Estimates, from a fitted model

# ML-estimated enthalpy of formation [eV/atom]; ML-estimated volume per atom [Å³]
Mn5.96Ni0.04N5.4, -0.42 9.35
Zn0.89Fe0.11O, -1.8 11.92
Ti0.9Y0.1O2, -3.3 10.94
Ni2Ge, -0.31 11.61
CoAsO5.5H4, -1.2 9.46
Fm-3m Sn0.942Ga0.039S0.4Te0.6, -0.35 29.1
Zr2VFe, -0.13 17.62
phosphorus pentachloride, -0.75 28.0
PtAs, -0.43 17.02
Fm-3m CaN, -0.8 17.09
Eu0.99Bi0.01O0.96, -3.1 17.20
AlH2, 0.00 11.37
Ag3S2, -0.11 19.53
AuCo2Ge, -0.03 12.98
R-3c Rb4PbI6, -1.4 46.2
SnAu2, -0.12 19.47
TeS, 0.00 27.7
NiIr, 0.02 12.57
Pmmn FeClS, -0.8 19.73
R-3 Nd6WO12, -3.5 14.94
Eu2Hg2O2, -1.9 20.4
KAg3, -0.01 24.8
R-3m Pr2SeF4, -3.9 16.56
Sc5In3, -0.53 23.4